Properties predicted by machine learning for real and hypothetical materials (not calculations):

At the ML-HSE06+SOC level, GaAs0.0625Sb0.9375/In0.25Al0.75Sb on AlAs(001) (remark: this method failed a lab check) shows a hole barrier from the first layer into the second of 0.22 eV.

According to ML-r²SCAN, a-Fe74Nb4B22 (at.%) (remark: a learned potential made the glass; the modulus is about 15% above a fully relaxed glass's) has a Young's modulus of 179 GPa.

At the ML-HSE level, interstitial Mn in HfMnNb6FeN13 in P212121 (remark: further charges may be stable) shows a transition level above valence band (+1/0) of 1.24 eV.

At the ML-r²SCAN level, cubic KIrO2 in Fd-3m shows a formation energy of -1.04 eV per atom.